Estimated by a model fitted to DFT

A Nb substitutional on Al next to a vacant Al site (Nb_Al–Va_Al) in theta-Al2O3 was studied in ML-estimated DFT-HSE06 (remark: shallow levels aren't counted), where its (+1/0) CTL above the VBM equals 0.86 eV.
Ga on Zr's site next to S on O's site in monoclinic ZrO2 (P21/c) was studied in surrogate DFT-HSE06 (remark: shallow levels aren't counted), where its (+3/+1) CTL above the VBM equals 1.94 eV.
Within ML-estimated DFT-HSE06, a Mg substitutional on C next to a Be interstitial defect (Mg_C–Be_i) in 4H-SiC (remark: shallow levels aren't counted) is found to have a (+2/+1) CTL above the VBM of 0.5 eV.